About these data: all values are estimated by a machine-learned model of the named method and are neither calculated nor measured. Some random noise has been added.

Checked the ML-predicted r2SCAN+rVV10 impurity-modified work of separation for quartz-type SiO2(0001) covered first with a sheet density of 1.2e15 Mg atoms per cm² and then with Rh(001) (remark: this method failed a lab check: a work of adhesion's change between two substrates) and got 0.19 J/m2.
This section concerns an overlayer of Bi(0001) on MnP-type NiSi(111) with 7.9e14 atoms/cm² of F at the buried interface (remark: this method has passed no lab check, and failed one on pairs that react), whose relaxed separation work (lower of the values for leaving the impurity on the film or on the substrate) in ML-predicted r2SCAN+rVV10 is about 0.5 J/m².
The ML-predicted r2SCAN number for the relaxed work of separation of Co(0001) deposited over 1.2e15 F atoms per square centimetre on corundum-type In2O3(01-12) (remark: not checked against measurements) is about 0.39 J/m2.
System: a film of In(101) on Al-ended Ti2AlN(0001) (211 MAX structure) with 4.4e14 atoms/cm² of H at the interface (remark: this method has passed no lab check, and failed one on pairs that react); functional: ML-predicted r2SCAN+rVV10; interfacial work of separation: 1.29 J/m².
In this work, the relaxed work of adhesion for the CuAu(101)/TaC(001) (rock salt structure) interface with 3.8e14 S atoms per square centimetre (remark: this method has passed no lab check, and failed one on pairs that react) at the ML-predicted r2SCAN+rVV10 level is 1.05 J/m2.
